Neither calculated nor measured, every value below is a machine-learned model's estimate of what the named method would find. Some random noise has been added.

For CaO(110) covered first with 3.1e14 atoms/cm² of Ti and then with W(110) (remark: not checked against measurements), the surrogate DFT (r2SCAN) relaxed separation energy per unit area is 2.6 J/m2.
Note that the surrogate r2SCAN+rVV10 interfacial work of separation (both surfaces relaxed, impurity retained by the one that binds it more strongly) for Ta-terminated ε-TaN-structured TaN(0001) coated with Ni(111), with H impurities at 4.3e14 cm⁻² at the boundary (remark: this method has passed no lab check, and failed one on pairs that react) is about 4.5 J/m2.
Checked the surrogate DFT (r2SCAN) work of separation for the Bi(0001)/CoSi2(111) interface with 8.2e14 atoms/cm² of O (remark: not checked against measurements) and got 0.1 J/m2.
Surrogate r2SCAN+rVV10 | the Au(111)/TaSi2(11-21) junction incorporating C at a coverage of 0.81 ML (remark: this method has passed no lab check, and failed one on pairs that react) | work of separation (relaxed, with the impurity staying on whichever surface gives the lower energy) | about 0.9 J/m2
